Formula	Space group	Method	Result
MgAlON	R3m, #160	ML-r2SCAN+rVV10	hole effective mass 1.65 mₑ
TiNbSbO6	P1, #1	ML-r2SCAN	hole effective mass 2.02 mₑ
KNaMoO4	Cc, #9	ML-r2SCAN	hole effective mass 10.8 mₑ
C6O3N6	P21, #4	ML-r2SCAN+rVV10	hole effective mass 6.7 mₑ
TlCaO2Cl	P21/m	ML-r2SCAN	hole effective mass 3.7 mₑ
ZrTeCO6	P-4, #81	ML-r2SCAN+rVV10	hole effective mass 2.81 mₑ
BaSr2Sc3Cd3F21	C2/c, #15	ML-r2SCAN	hole effective mass 16.9 mₑ
C20H15NO3	P-1, #2	ML-r2SCAN+rVV10	hole effective mass 9.2 mₑ
LaTiNbO6	C2, #5	ML-r2SCAN	hole effective mass 3.6 mₑ
K3Ba3Hf3V3In2O21	P21, #4	ML-r2SCAN	hole effective mass 5.5 mₑ
P20H15NO	P-1, #2	ML-r2SCAN+rVV10	hole effective mass 5.2 mₑ
La2Cu2O5	P42/m, #84	ML-HSE06 with spin-orbit coupling where it matters, averaged at 300 K, over all directions	⟨mh*⟩ (HSE06) 6.8 mₑ
KLuTe2	P3, #143	ML-r2SCAN+rVV10	hole effective mass 0.53 mₑ
Mn2GeSe4	I-4, #82	ML-r2SCAN+rVV10	hole effective mass 1.49 mₑ
Rb4La3CrSe8	R-3m	ML-r2SCAN+rVV10	hole effective mass 1.25 mₑ
C19H13BrO	P-1, #2	ML-r2SCAN+rVV10	hole effective mass 7.9 mₑ
Ba3Ca2Sn5As6N4	P4/mbm, #127	ML-r2SCAN+rVV10	hole effective mass 0.67 mₑ
Hg4SiO4	P42/mmc	ML-r2SCAN+rVV10	hole effective mass 0.92 mₑ
FeCo2As6H3O21	P21/c, #14	ML-r2SCAN+U	hole effective mass 20.0 mₑ
Cs2SrAg2Sn2Se7	P1, #1	ML-r2SCAN+rVV10	hole effective mass 1.06 mₑ
C16H18O3	P21, #4	ML-r2SCAN+rVV10	hole effective mass 11.1 mₑ
Sr4Be2In2CO12	P21/m	ML-r2SCAN	hole effective mass 4.0 mₑ
RbAu(SeO4)2	C2/m, #12	ML-r2SCAN	hole effective mass 4.1 mₑ
Li2TaPO6	R3, #146	ML-r2SCAN	hole effective mass 3.4 mₑ
Cd3CuI8	P1, #1	ML-r2SCAN+rVV10	hole effective mass 2.10 mₑ
KH5La2O6	C2/c, #15	ML-r2SCAN	hole effective mass 4.5 mₑ
C19H14N2	P-1, #2	an ML model of a calculation of effective masses (r2SCAN on HSE06's structure, without spin-orbit coupling)	average effective mass of holes 7.0 mₑ
C36H34N2NiO6	P-1, #2	ML-r2SCAN+rVV10	hole effective mass 14.0 mₑ
Li3YS3	R-3, #148	ML-r2SCAN	hole effective mass 1.11 mₑ
Ba2Sr3Be15Se8S12	P21/m	ML-r2SCAN	hole effective mass 0.91 mₑ
AgMgRhF6	Amm2, #38	ML-r2SCAN+U	hole effective mass 6.3 mₑ
C4H10ZnS2	C2/c	ML-r2SCAN+rVV10	hole effective mass 4.2 mₑ